Machine-learning estimates, not calculations

P-6m2 TaN(10-11) on Fd-3m Si(100) was studied in ML-r²SCAN+rVV10 (remark: this method failed a lab check: work of separation), where its work of separation per unit area equals 3.21 J/m2.

MoSi2-type TaNi2 (112)/hexagonal La (0001) was studied in ML-r²SCAN+rVV10, where its work of separation per unit area equals 3.52 J/m2.